* a-(ZrO2)0.382(SiO2)0.335(La2O3)0.156(TiO2)0.127: ML-r²SCAN with HSE06's shift (remark: a learned potential made the glass; this method failed a lab check) predicted Tauc gap energy ET 4.72 eV
* a-Si27As15Te23Se35 (at.%): ML-r²SCAN with HSE06's shift (remark: a learned potential made the glass; this method failed a lab check) predicted Tauc gap energy ET 1.54 eV
* amorphous Mg49Fe41Si10 oxide: ML-r²SCAN with HSE06's shift (remark: a learned potential made the glass; this method failed a lab check) predicted Tauc gap energy ET 4.15 eV
* a-(Al2O3)0.386(MgO)0.371(CaO)0.2(B2O3)0.043: ML-r²SCAN with HSE06's shift (remark: a learned potential made the glass; this method failed a lab check) predicted Tauc gap energy ET 5.25 eV